Q: What does ML-r2SCAN meta-GGA give for CuSn3P2 (space group I4/mmm)?
A: The ε2 at 3 eV excluding the intraband (Drude) term is 15.5.

Task: estimate the ML-r2SCAN meta-GGA result for Sr₄FeIn₁₂ (space group Im3̄m).
Answer: C11 76 GPa

Q: What does ML-r2SCAN+rVV10 give for ZnB₄Sb₄Se (space group R3m)?
A: The cohesive energy is 4.04 eV/atom.

Task: estimate the ML-r2SCAN+rVV10 shifted to the HSE06 gap result for N₁₄H₆F₈Ra (space group C2/c).
Answer: predicted E_onset − Eg 0.084 eV

Task: estimate the ML-r2SCAN meta-GGA result for Y₅MgAl₄ (space group P4/mmm).
Answer: fraction of daylight transmitted by a 10-nm-thick film 17.7 %

Task: estimate the ML-r2SCAN meta-GGA result for PtAu₂Al (space group P4/mmm).
Answer: imaginary part of the dielectric function at 633 nm 17.2

Q: What does ML-r2SCAN meta-GGA give for Mg5Rh6Sn (space group Cmmm)?
A: The reflectance at 550 nm is 54.8 %.

Q: What does ML-r2SCAN+U shifted to the HSE06 gap give for CrAsO₄ (space group Cmmm)?
A: The refractive index n (λ → ∞) is 2.08.

Task: estimate the ML-r2SCAN meta-GGA result for Cu₂In₃Se₆ (space group P4/mmm).
Answer: wavelength at the reflectance minimum 599 nm

Task: estimate the ML-r2SCAN meta-GGA result for LaTiPO6 (space group P3).
Answer: C11 256 GPa

Task: estimate the ML-HSE06 + SOC result for the interface of In₀.₃₇₅Al₀.₆₂₅N with Al₀.₇₅Ga₀.₂₅N, (101̄0) orientation, at the in-plane lattice constant of GaN.
Answer: predicted band gap of In₀.₃₇₅Al₀.₆₂₅N 2.80 eV

Q: What does ML-r2SCAN meta-GGA give for NaP (space group P2₁/c)?
A: The vib. free energy (200 K) is 15.6 meV/atom.